Machine-learning estimates, not calculations

## TiAl (110)/DyCl3 (021)
ML-predicted r²SCAN+rVV10 results
remark: this method failed a lab check: work of separation
separation work: 0.54 J/m2

## Ti (10-10)/ScB2 (10-11)
ML-predicted r²SCAN+rVV10 results
separation work: 3.87 J/m2

## Fm-3m NaF(100) on I-42d AgInTe2(110)
ML-predicted r²SCAN+rVV10 results
separation work: 0.23 J/m2

## Ta (110)/Zr3AlN (001)
ML-predicted r²SCAN+rVV10 results
separation work: 3.68 J/m2

## P6/mmm YB2(10-10) on P4/nmm LaCuOSe(101)
ML-predicted r²SCAN+rVV10 results
remark: this method failed a lab check: work of separation
separation work: 2.32 J/m2

## Cmcm Pd3Te2(021) on Fm-3m Rh(111)
ML-predicted r²SCAN+rVV10 results
separation work: 2.81 J/m2

## PdHg (101)/MoP (10-10)
ML-predicted r²SCAN+rVV10 results
separation work: 2.06 J/m2

## hexagonal NbN (10-10)/Ba2CaWO6 (110)
ML-predicted r²SCAN+rVV10 results
remark: this method failed a lab check: work of separation
separation work: 1.78 J/m2

## I4/mcm CuAl2(211) on Cmcm CaAg(010)
ML-predicted r²SCAN+rVV10 results
separation work: 1.75 J/m2

## Na3PaF8 (110)/MoO3 (100)
ML-predicted r²SCAN+rVV10 results
separation work: 0.24 J/m2

## YMg (100)/TaB2 (10-12)
ML-predicted r²SCAN+rVV10 results
separation work: 3.45 J/m2

## InSiTe3 (0001)/BaSiF6 (11-20)
ML-predicted r²SCAN+rVV10 results
separation work: 0.21 J/m2

## Ir2Si (001)/YFeO3 (100)
ML-predicted r²SCAN+rVV10 results
remark: this method failed a lab check: work of separation
separation work: 2.63 J/m2

## TiTc (111)/NiSi2 (111)
ML-predicted r²SCAN+rVV10 results
separation work: 4.68 J/m2

## HfB2 (10-11)/Pt3Si (10-1)
ML-predicted r²SCAN+rVV10 results
separation work: 3.73 J/m2

## TmTl (110)/YNi2 (100)
ML-predicted r²SCAN+rVV10 results
separation work: 2.59 J/m2

## Pm-3m MgAg(100) on I4/mmm TiAl3(101)
ML-predicted r²SCAN+rVV10 results
separation work: 2.53 J/m2

## Pmmn RuB2(001) on C2/c GdNbO4(010)
ML-predicted r²SCAN+rVV10 results
remark: this method failed a lab check: work of separation
separation work: 1.29 J/m2

## P42/mnm IrO2(100) on I41/amd Mo2N(101)
ML-predicted r²SCAN+rVV10 results
separation work: 5.51 J/m2

## CuAlTe2 (103)/InS (101)
ML-predicted r²SCAN+rVV10 results
separation work: 0.38 J/m2

## SrPd5 (10-10)/TaRu (101)
ML-predicted r²SCAN+rVV10 results
separation work: 4.46 J/m2

## CuAl2 (101)/Pt2Si (100)
ML-predicted r²SCAN+rVV10 results
separation work: 3.1 J/m2

## Mo (110)/Ta3B2 (111)
ML-predicted r²SCAN+rVV10 results
separation work: 5.24 J/m2

## Au (001)–ZrO2 (001) (baddeleyite type) interface
ML-predicted r²SCAN+rVV10 results
remark: this method failed a lab check: a work of adhesion's change between two substrates
ideal work of separation (W_sep): 0.86 J/m2